# Values estimated by a neural network for materials that may not exist (not first-principles results)

| crystal | symmetry | system | functional | remark | result |
|---|---|---|---|---|---|
| rhodium | - | isolated Al impurity | ML-DFT (r2SCAN) | - | solution energy relative to the elemental solute -2.01 eV |
| hexagonal SrPd<sub>5</sub>(0001) on a trigonal MgCl<sub>2</sub>(0001) substrate | - | - | ML-r²SCAN+rVV10 | this method failed a lab check | work of separation per unit area 0.38 J/m^2 |
| a-B<sub>0.7</sub>Mg<sub>0.3</sub>O<sub>1.35</sub> on a Si substrate | - | - | ML-r²SCAN with hybrid band edges | a learned potential made the glass; this method failed a lab check | electron barrier height 2.78 eV |
| CoLaO<sub>3</sub> | R-3c | neutral La vacancy defect (VLa), at the La-rich extreme | ML-r²SCAN+U | - | formation energy 12.45 eV |
| Gd(SO3)F | P21/m | - | ML-hybrid DFT (HSE06) | - | estimated band gap E<sub>g</sub> 6.03 eV |
| amorphous Ge<sub>52</sub>Te<sub>43</sub>Si<sub>5</sub> | - | - | ML-r²SCAN+rVV10 | a learned potential made the glass | formation energy E<sub>f</sub> 0.09 eV atom⁻¹ |
| Ti6TlSb | Amm2 | - | ML-DFT (r2SCAN) | - | shear modulus 50 GPa |
| In<sub>0.0625</sub>Al<sub>0.9375</sub>As<sub>0.5625</sub>P<sub>0.4375</sub>/AlAs heterostructure, strained to GaAs (110) | - | - | ML-HSE06 with spin–orbit coupling | this method failed a lab check | valence-band offset (In<sub>0.0625</sub>Al<sub>0.9375</sub>As<sub>0.5625</sub>P<sub>0.4375</sub> minus AlAs) -0.12 eV |
| PdPt<sub>7</sub>Si<sub>4</sub> | P3 | - | ML-DFT (r2SCAN) | - | shear modulus 51 GPa |
| Rb<sub>2</sub>PdC<sub>2</sub> | P-3m1 | - | ML-DFT (r2SCAN) | - | average electron effective mass 0.42 mₑ |
| Co<sub>2</sub>ScN<sub>3</sub>(001) slab | Cmc2<sub>1</sub> | - | ML-r²SCAN+rVV10 | - | ionization potential (IP) 4.58 eV |
| orthorhombic BaCu<sub>2</sub>Se<sub>2</sub>(100) on a cubic Si(110) substrate, lattice match 2 | - | - | ML-r²SCAN+rVV10 | this method failed a lab check | work of separation per unit area 1.86 J/m^2 |
| a-HfO<sub>2</sub> with a crystalline Hf<sub>3</sub>Sn overlayer, interfacial oxygen 2 nm⁻² | - | - | ML-DFT (r2SCAN) | a learned potential made the glass; this method failed a lab check | effective gate work function φ<sub>m</sub>,eff 3.56 eV |
| interface between Ti(0001) and La<sub>2</sub>SiO<sub>5</sub>(−101) (X1 oxyorthosilicate type) | - | - | ML-r²SCAN+rVV10 with HSE06 band edges | - | n-type SBH 1.67 eV |
| Zr(0001) on TiAl-ended Ti3AlC(001) (antiperovskite structure) | - | - | ML-r²SCAN+rVV10 | this method failed a lab check | interface separation energy 3.18 J/m^2 |
| LuHfB4 | P6/mmm | (10-11) surface | ML-RPBE | - | adsorption energy of atomic hydrogen at the GGA-RPBE level -0.95 eV |
| YAlSiTe(0001) slab | P-3m1 | - | ML-r²SCAN+rVV10 | - | γ<sub>surf</sub> 0.12 J/m^2 |
| ThCo<sub>2</sub>Ge<sub>2</sub>(001) slab | I4/mmm | - | ML-DFT (r2SCAN) | - | γ<sub>surf</sub> 1.52 J/m^2 |
| KGe<sub>3</sub>N<sub>3</sub> | C2/m | K_N + N_K antisite pair, charge: 0 | ML-DFT (r2SCAN) | - | total energy change on exchanging the positions of two nearby atoms 5.18 eV |
| amorphous Co<sub>80</sub>P<sub>11</sub>B<sub>9</sub> | - | - | ML-DFT (r2SCAN) | a learned potential made the glass | formation energy E<sub>f</sub> -0.02 eV atom⁻¹ |
| Sr<sub>2</sub>BiScO<sub>6</sub> | P2<sub>1</sub>/c | 300 K | ML-r²SCAN+rVV10 | - | lattice thermal conductivity without isotope scattering 3.9 W m-1 K-1 |
| amorphous Zr64Pd36 oxide | - | - | ML-r²SCAN with HSE06's shift | a learned potential made the glass; this method failed a lab check | estimated E<sub>Tauc</sub> 3.69 eV |
| Fm-3m Ir(111) on I-43d Th3Sb4(110) | - | - | ML-r²SCAN+rVV10 with HSE06 band edges | this method failed a lab check | n-type SBH -0.10 eV |
| interface between NiAl(110) and Sr-terminated SrHfO<sub>3</sub>(101) (orthorhombic perovskite type) | - | - | ML-r²SCAN+rVV10 with HSE06 band edges | - | n-type SBH 1.92 eV |